Learned estimates of DFT results for real and hypothetical materials.

- Ga3Ag2S (space group P4132), (110) surface: ML-DFT (r2SCAN) surface energy per unit area 0.45 J/m2
- amorphous As0.36Te0.33Se0.12Si0.1Sb0.09: ML-r2SCAN+D3 (remark: a learned potential made the glass) predicted E_gap (excl. tail states) 1.25 eV
- ZnCrO4 (zinc chromate(VI)) (space group C2/m, #12): ML-DFT (r2SCAN) (remark: without LO-TO splitting) ω_max(Γ) 1019 1/cm
- SnSe2 (stannic selenide) (space group P-3m1, #164), Al in an interstitial position (Al(i)), at the defect's most favorable μ limit: ML-r2SCAN+rVV10 with HSE06 band edges (remark: further charges may be stable) defect formation energy E^f for a mid-gap Fermi level 0.09 eV